Estimated by a model fitted to DFT

## ThRh3(111)/Ta2Si(211) interface
estimated r²SCAN+rVV10 results
work of separation: 4.29 J/m²